## Mn3SrTh2O8 (P-3m1)
ML-HSE06 results
ε_∞: 3.88

## SrEr2Te4 (P2/m, No. 10)
ML-HSE06 results
ε_∞: 6.74

## Ba2SrTeO6 (I4/m, No. 87)
ML-HSE06 results
ε_∞: 3.49

## Ba3LaGaO6 (R-3c, No. 167)
ML-r²SCAN results
ε_∞: 4.12

## La2SeF4 (R-3m, No. 166)
ML-r²SCAN results
ε_∞: 4.09

## Ho(SO4)F (C2/m, No. 12)
ML-r²SCAN results
ε_∞: 2.62

## NaTlTe2 (I4/mcm, No. 140)
ML-r²SCAN and r²SCAN+rVV10 results
ε_∞: 11.3

## ZnPb3O5 (R-3m, No. 166)
ML-r²SCAN results
ε_∞: 5.88

## K3Y(BO3)2 (P1)
ML-HSE06 results
ε_∞: 2.55

## LiAsP2 (Pna21, No. 33)
ML-r²SCAN results
electronic dielectric permittivity ε_el (r2SCAN meta-GGA): 8.1

## B2H14F2Fe2N2O10S2 (P-1, No. 2)
ML-r²SCAN+U+rVV10 and HSE06 results
ε_∞: 2.42

## Rb2MgH2F2 (I4/mmm)
ML-HSE06 results
ε_∞: 2.47